intermetallic Y3Mg2Tl4 (No. 174) was studied in ML-DFT-r2SCAN, where its mean interband ε2 from 800 to 2500 nm equals 36.4.

SmAl8Ni5PtAu (P3m1) was studied in ML-DFT-r2SCAN, where its mean interband ε2 from 800 to 2500 nm equals 29.1.

intermetallic Al5Ag2Pd20Au3 (No. 26) was studied in ML-DFT-r2SCAN, where its mean interband ε2 from 800 to 2500 nm equals 49.5.

Within ML-DFT-r2SCAN, intermetallic Cu8Sn (No. 139) is found to have a mean interband ε2 from 800 to 2500 nm of 27.1.

ScMg2In3 (Cmmm) was studied in ML-DFT-r2SCAN, where its mean interband ε2 from 800 to 2500 nm equals 42.9.

Sr3PSe4 (No. 139) was studied in ML-r²SCAN+rVV10, where its mean interband ε2 from 800 to 2500 nm equals 0.4.

Within ML-DFT-r2SCAN, Mg2Sc (C2/m) is found to have a mean interband ε2 from 800 to 2500 nm of 44.9.

Within ML-DFT-r2SCAN, intermetallic Rh4CoGa (No. 124) is found to have a mean interband ε2 from 800 to 2500 nm of 70.8.

gadolinium gallium sulfide (Gd6GaS4) (No. 164) was studied in ML-DFT-r2SCAN, where its mean interband ε2 from 800 to 2500 nm equals 29.2.

strontium nickel germanide (SrNi4Ge6) (No. 121) was studied in ML-DFT-r2SCAN, where its mean interband ε2 from 800 to 2500 nm equals 38.3.

magnesium cobalt arsenide (Mg4CoAs) (No. 124) was studied in ML-DFT-r2SCAN, where its mean interband ε2 from 800 to 2500 nm equals 22.1.

Ca14CuAg2Pt14Au4 (No. 1) was studied in ML-DFT-r2SCAN, where its mean interband ε2 from 800 to 2500 nm equals 36.3.